Machine-learning estimates, not calculations

Task: estimate the estimated r2SCAN result for migration of the vanadium interstitial in rutile stannic oxide (doubly positive).
Answer: migration barrier 0.92 eV

Task: estimate the ML-HSE06 result for a complex of Al substituting for In and a Mn atom occupying a Zn site in crystalline InGaZnO4, with Ga and Zn ordered in rows (remark: shallow levels aren't counted).
Answer: transition level below conduction band (+3/+2) 2.92 eV

Q: What does ML-HSE06 give for Mg in place of one Ga atom next to Mg substituting for Ga in zinc-blende GaAs (remark: shallow levels aren't counted)?
A: The ε(-1/-2) above the valence band maximum is 0.27 eV.

Q: What does surrogate r2SCAN give for I atom at an interstitial site carrying total charge +1 in GaP (F-43m) (zinc-blende)?
A: The kinetic barrier to long-range diffusion is 1.25 eV.

Task: estimate the ML-predicted HSE06 result for the nearest-neighbour configuration of substitutional La on the Hf site and a vacant O site in zircon-type HfSiO4.
Answer: complex binding energy with E_F at the valence band's top 0.47 eV

Q: What does ML-predicted HSE06 give for diffusing Fe interstitials carrying total charge +2 in YOF (rhombohedral)?
A: The rate-limiting migration barrier is 2.19 eV.

Q: What does ML-HSE06 give for the As_Al-C_N complex in wurtzite AlN?
A: The binding energy (positive if they attract) (As_Al(+2) + C_N(-1) → As_Al–C_N(+1)) is 2.54 eV.

Q: What does estimated HSE06 give for B on Sr's site next to Mn on Sr's site in antiferrodistortive SrTiO3?
A: The stabilization energy of the pair in B_Sr(+2) + Mn_Sr(+2) → B_Sr–Mn_Sr(+4) is 0.24 eV.

Q: What does surrogate HSE06 give for the F_Si substitutional defect immediately neighbouring Cu on the Si sublattice in silicon?
A: The binding energy (positive if they attract) (between neutral defects) is 2.91 eV.

Task: estimate the ML-HSE06 result for a complex of Zn on the In site and an extra, interstitial Cu atom in bixbyite In2O3.
Answer: binding energy of the pair in charge state 0 0.98 eV

Task: estimate the estimated HSE06 result for substitutional Fe on the Ce sublattice paired with a vacancy on the O site in ceria (CeO2).
Answer: binding energy (positive if they attract) (Fe_Ce(-1) + v_O(+2) → Fe_Ce–v_O(+1)) 0.85 eV

Task: estimate the estimated HSE06 result for an interstitial Li atom and the Zr_Si substitutional defect side by side in β-Si3N4 (P63/m).
Answer: binding energy (positive if they attract) (Zr_Si(0) + Li_i(+1) → Zr_Si–Li_i(+1)) 0.25 eV